Estimates, from a fitted model

For each compound: ML-estimated resistivity ρ [μΩ·cm]; ML-estimated thermal conductivity [W/(m K)]; ML-estimated formation enthalpy [eV/at.]; ML-estimated characteristic Debye temperature [K]; ML-estimated Young's modulus [GPa]
TaB₁.₈Te₀.₂ is 42.8, 30.6, -0.66, 519, 360
NdAgGe is 129, 1.95, -0.69, 294, 120
NbSnBi is 174, 4.96, -0.15, 227, 120
ScV₆Zn₆ is 46.9, 19.7, -0.13, 433, 170
SmVSn₃ is 134, 1.99, -0.46, 251, 110
LaMn₂P₂ is 229, 3.30, -1.04, 357, 120
LaNi2Sb2 is 54, 15.8, -0.74, 267, 110
CuEu(FeAs)₄ is 216, 3.56, -0.42, 273, 110
Sr₀.₁₇Ca₀.₈₃Ga₂Ge₂ is 87, 3.13, -0.38, 303, 80
EuSb₀.₁₇Fe₂As₁.₈₃ [I4/mmm] is 471, 2.69, -0.65, 240, 90
Nb₃S₄ is 325, 3.27, -1.23, 349, 130
Zr₀.₉Mg₀.₁H₁.₉₆ is 43.7, 21.9, -0.55, 410, 90
LuAg₂Ge is 35.2, 22.1, -0.43, 226, 100
NdMnNi4 is 52, 16.9, -0.28, 310, 130
DyCoAsO is 187, 6.8, -1.92, 319, 140
RbSn2Sb2 is 157, 5.7, -0.28, 162, 36